Within ML-r²SCAN, tetragonal CRhSc2Ta [P4/mmm, #123] is found to have a formation energy from the elements of -0.6 eV/atom.